All results below come from a machine-learned surrogate that estimates what the named method would give; none is a calculation or measurement. Some random noise has been added.

The predicted dopant segregation energy for one N atom in an interstitial position placed at the W (bcc)-on-SiGe(110) interface (remark: an idealized interface), using estimated r2SCAN, is -1.7 eV.
Turning to As at a site normally held by Si placed at the Ir-on-SiGe(110) interface (remark: an idealized interface), the estimated r2SCAN interface segregation energy amounts to -1.0 eV.
Turning to an interstitial Zr atom at the interface of TiB2 on Si(111) (remark: an idealized interface), the estimated r2SCAN dopant segregation energy (positive if the dopant prefers the semiconductor interior to every interface site) amounts to -1.67 eV.
The predicted interfacial segregation energy (energy at the preferred interface site, taking the semiconductor interior as zero) for an interstitial Fe atom at the PdH/Ge(110) interface (remark: an idealized interface), using estimated r2SCAN, is -2.1 eV.
Using estimated r2SCAN, we find that the interfacial segregation energy (energy at the preferred interface site, taking the semiconductor interior as zero) for the Ta_i defect at the buried interface of Y-covered Ge(001) (remark: an idealized interface) is -2.85 eV.
Based on estimated r2SCAN, the segregation energy (best interface site versus semiconductor bulk, negative values favour pile-up) for Sn at a site normally held by Si at the interface between amorphous Ga2O3 and Si3Ge(001) (remark: an idealized interface; a learned potential made the glass) is estimated at -0.3 eV.
For Al occupying one Si site at the interface between amorphous Ga0.7La0.3O1.5 and Si(001) (remark: an idealized interface; a learned potential made the glass), the best-site segregation energy expected from estimated r2SCAN is about -0.8 eV.
